# Values estimated by a neural network

[ML-r2SCAN+rVV10] tetragonal CuAlS₂ (110) deposited on cubic GaSb (110) (remark: this method failed a lab check): work of separation = 0.43 J/m²
[ML-r2SCAN+rVV10] orthorhombic Ba₃P₄ (110) deposited on cubic CdTe (110), fit 3 (remark: this method failed a lab check): work of separation = 0.64 J/m²
[ML-r2SCAN+rVV10] tetragonal InGaSb₂ (100) [zincblende (110)] deposited on trirutile Bi₂MgO₆ (110) (remark: this method failed a lab check): work of separation = 2.77 J/m²
[ML-r2SCAN+rVV10] cubic ZrC (100) deposited on MoSi2-type OsAl₂ (001) (remark: this method failed a lab check): work of separation = 2.47 J/m²
[ML-r2SCAN+rVV10] tetragonal CdSnP₂ (100) deposited on tetragonal Ba₃In₂O₆ (001) (remark: this method failed a lab check): work of separation = 0.71 J/m²
[ML-r2SCAN+rVV10] P63/mmc NiSb(10-10) on R-3m TlErS2(0001) (remark: this method failed a lab check): work of separation = 0.34 J/m²
[ML-r2SCAN+rVV10] tetragonal ThOTe (001) deposited on hexagonal CaIn₂P₂ (0001) (remark: this method failed a lab check): work of separation = 0.78 J/m²
[ML-r2SCAN+rVV10] cubic ScPt (111) deposited on cubic ZnS (110) (remark: this method failed a lab check): work of separation = 1.58 J/m²
[ML-r2SCAN+rVV10] I41md TaP(001) on Pnma YScO3(110) (remark: this method failed a lab check): work of separation = 2.32 J/m²
[ML-r2SCAN+rVV10] Fm-3m Mg2Si(110) on Pbcn BiVO4(010) (remark: this method failed a lab check): work of separation = 1.28 J/m²
[ML-r2SCAN+rVV10] I41/amd Sn(110) on Fm-3m MgO(100) (remark: this method failed a lab check): work of separation = 0.39 J/m²
[ML-r2SCAN+rVV10] C49 ZrSi₂ (010) deposited on antifluorite K₂Te (111) (remark: this method failed a lab check): work of separation = 0.58 J/m²